crystal & symmetry & theory & imaginary part of the interband dielectric function at 2 eV \\
\hline
Ca$_{4}$VGe$_{2}$Rh & R3m, rhombohedral & ML-r²SCAN+rVV10 & 12 \\
Ca2NdCu2Ag2Sn & I4/mmm & ML-DFT (r2SCAN) & 14 \\
La$_{2}$Ru$_{3}$KP$_{4}$ & P$\bar{4}$m2, tetragonal & ML-DFT (r2SCAN) & 12 \\
Ta9MnAl15Ni3 & P4/mmm & ML-DFT (r2SCAN) & 22 \\